Calculated results with some random noise added

[approximate HSE06] silicon, Au at a site normally held by Si and the Se-on-Si substitution side by side: pair binding energy at total charge +1 = 1.79 eV
[approximate HSE06] wurtzite GaN, N interstitial and Mn occupying one Ga site on neighbouring sites: binding energy (positive if they attract) (Mn_Ga(0) + N_i(+1) → Mn_Ga–N_i(+1)) = 0.93 eV
[approximate HSE06] polar orthorhombic HfO2 (Pca21), Si_Hf-Y_Hf pair: binding energy of the neutral pair = 0.65 eV